Al2SnOCl6 (space group No. 14)
functional: ML-r2SCAN+rVV10 shifted to the HSE06 gap
photon energy at which the direct absorption coefficient reaches 1 μm⁻¹: 5.06 eV